Values estimated by a neural network for materials that may not exist (not first-principles results):

At the ML-r2SCAN+rVV10 level, C4H16Br2CuN4O8 (P-1) shows an average electron effective mass of 30 m0. At the ML-r2SCAN with HSE06 band edges level, a boron vacancy in hexagonal SrZn(BO3)F (P-6, hexagonal) (remark: further charges may be stable) shows an acceptor level (0/-1) above E$_v$ of 2.73 eV. At the ML-hybrid DFT (HSE06) level, C on O's site in ZnInAlO4 (Cmcm) (remark: further charges may be stable) shows an acceptor level (0/-1) above E$_v$ of 2.03 eV. At the ML-DFT (r2SCAN) level, CuNaS$_2$ (No. 12) shows a plasma energy of 1.30 eV. At the ML-hybrid DFT (HSE06) level, non-crystalline Si$_{25}$As$_{19}$Te$_{56}$ (remark: a learned potential made the glass) shows a predicted E$_g$ (without band tails) of 1.65 eV. At the ML-DFT (r2SCAN) level, Ga$_2$YLiGe$_4$O$_{12}$ (No. 20) shows a predicted bandgap energy of 2.88 eV. At the ML-HSE06 + spin-orbit coupling level, the junction between GaSb and Al$_{0.375}$Ga$_{0.625}$As$_{0.5625}$Sb$_{0.4375}$ on InP(001) (remark: this method failed a lab check) shows a conduction band discontinuity ΔE$_c$ (positive if higher in Al$_{0.375}$Ga$_{0.625}$As$_{0.5625}$Sb$_{0.4375}$) of -0.11 eV. According to ML-r2SCAN+rVV10, the hexagonal Ti$_2$AlC(0001)/cubic SrF$_2$(110) interface (remark: this method failed a lab check) has an interface separation energy of 0.90 J m-2. At the ML-r2SCAN+rVV10 with HSE06 band edges level, rhombohedral Bi$_2$Te$_3$(0001) on orthorhombic SrZnO$_2$(001), fit 2 shows a valence band discontinuity ΔE$_v$ (positive if higher in Bi$_2$Te$_3$) of 1.11 eV. At the ML-DFT (r2SCAN) level, a Ta$_3$HfMg$_2$N$_6$(10-10) slab (No. 193) shows a surface formation energy of 2.44 J m-2. According to ML-DFT (r2SCAN), CaPb on amorphous ZrO2 (remark: a learned potential made the glass; this method failed a lab check) has an effective work function of the metal on the dielectric of 3.55 eV. According to ML-r2SCAN+rVV10, an Al$_6$LiSi(01-12) slab (No. 166) has a work function φ of 4.01 eV. At the ML-r2SCAN+rVV10 level, Ca$_3$Tm$_2$Co$_3$B$_5$Rh$_2$ (No. 191) shows a shear modulus of 62 GPa. According to ML-r2SCAN+D3, non-crystalline As$_{33}$Te$_{20}$Se$_{47}$ (remark: a learned potential made the glass) has an energy of formation of 0.02 eV/atom. According to ML-DFT (r2SCAN), VCu2 (P6422) has an average linear thermal expansivity at T = 300 K of 12.4 10⁻⁶/K. According to ML-DFT (r2SCAN), Sc5WRu6 (Cmmm) has a bulk modulus of 177 GPa. According to ML-DFT (r2SCAN), a neutral Au vacancy in Sn$_7$Au$_{12}$Rb$_2$ (No. 147) (Au-rich) has a defect formation enthalpy ΔH$_f$ of 0.27 eV. According to ML-hybrid DFT (HSE06), Ho vacancy in K3Ho(PO4)2 (P21/m) (remark: further charges may be stable; 4f levels left out) has a donor level (+1/0) above E$_v$ of 0.73 eV. According to ML-r2SCAN+rVV10, non-crystalline Zr$_{0.57}$Al$_{0.43}$O$_{0.714}$N$_{0.714}$ (remark: a learned potential made the glass) has a Young's modulus of 157 GPa. At the ML-r2SCAN+rVV10 with HSE06 band edges level, S-site N in SiSeS (No. 12) (at the chemical potential limit most favorable to the defect) (remark: further charges may be stable) shows a formation energy (E$_F$ = E$_g$/2) of 2.35 eV. At the ML-hybrid DFT (HSE06) level, amorphous Si42Al34Ta24 oxide (remark: a learned potential made the glass) shows a predicted bandgap with tail states of 4.96 eV. At the ML-DFT (r2SCAN) level, the (201) surface of Tb2GePd2 (P4/mbm) shows a H adsorption energy (r2SCAN) of -0.59 eV. According to ML-DFT (r2SCAN), AlPtTa$_4$C$_2$ (No. 187) has a ΔE$_f$ of -0.63 eV/atom. At the ML-r2SCAN with HSE06 band edges level, Si-site As in β-FeSi$_2$ (remark: further charges may be stable) shows a donor level (+1/0) above E$_v$ of 1.34 eV.